According to ML-DFT-r2SCAN, Zr3Ir2PdZn3 [P-62m, hexagonal] has a formation enthalpy of -0.72 eV/atom.
At the ML-DFT-r2SCAN level, Mg2PdAu4 [I4/mmm, tetragonal] shows a formation enthalpy of -0.45 eV/atom.
According to ML-DFT-r2SCAN, Y6Cu5 [Immm, orthorhombic] has a formation enthalpy of -0.15 eV/atom.
At the ML-DFT-r2SCAN level, In2MoO6 [P-4, tetragonal] shows a formation enthalpy of -1.90 eV/atom.
According to ML-DFT-r2SCAN, TlAc2PuO8 [P2/m, monoclinic] has a formation enthalpy of -2.67 eV/atom.
At the ML-r2SCAN+U level, BaAgCoF6 [P1, triclinic] shows a formation enthalpy of -2.67 eV/atom.
According to ML-r2SCAN+rVV10, LaAsO4 [I-4] has a formation enthalpy of -2.59 eV/atom.
According to ML-DFT-r2SCAN, CsK2Au7 [I-42m] has a formation enthalpy of -0.26 eV/atom.
According to ML-r2SCAN+rVV10, La3MoAs5 [R-3c, rhombohedral] has a formation enthalpy of -1.14 eV/atom.
At the ML-DFT-r2SCAN level, Al16Zn7NiAg16 [P-62m, hexagonal] shows a formation enthalpy of -0.05 eV/atom.
According to ML-DFT-r2SCAN, Nb2In7N [P-6m2] has a formation enthalpy of -0.22 eV/atom.
According to ML-r2SCANh, MgMnSc2O6 [Cm, monoclinic] has a formation enthalpy of -3.11 eV/atom.
At the ML-DFT-r2SCAN level, HfSc3TaCo3 [C2, monoclinic] shows a formation enthalpy of -0.14 eV/atom.
At the ML-DFT-r2SCAN level, Ti4FeMnInSb [Pmm2] shows a formation enthalpy of -0.25 eV/atom.
According to ML-DFT-r2SCAN, Pd6Rh3Au [Amm2, orthorhombic] has a formation enthalpy of 0.06 eV/atom.
At the ML-DFT-r2SCAN level, Ba3RhAg [Fmmm, orthorhombic] shows a formation enthalpy of -0.20 eV/atom.
At the ML-DFT-r2SCAN level, Cu2Si5Ni2Pd3 [P2_1/m, monoclinic] shows a formation enthalpy of -0.37 eV/atom.
According to ML-DFT-r2SCAN, Y2Zn3In [Fmmm] has a formation enthalpy of -0.49 eV/atom.
According to ML-r2SCAN+rVV10, Ti3Ru3As2P [P-3m1, trigonal] has a formation enthalpy of -0.86 eV/atom.
According to ML-r2SCAN+rVV10, Cs3BiO3 [P2_1/m, monoclinic] has a formation enthalpy of -1.48 eV/atom.
At the ML-r2SCAN+rVV10 level, KMn6Te2H8 [P4_2/mcm, tetragonal] shows a formation enthalpy of -0.25 eV/atom.
According to ML-DFT-r2SCAN, Li2AgIn [F-43m, cubic] has a formation enthalpy of -0.29 eV/atom.
According to ML-DFT-PBEsol, Y2ZrC2 [I4/mmm, tetragonal] has a formation enthalpy of -0.45 eV/atom.
At the ML-DFT-r2SCAN level, BaLa2O3Se [R3m, rhombohedral] shows a formation enthalpy of -3.24 eV/atom.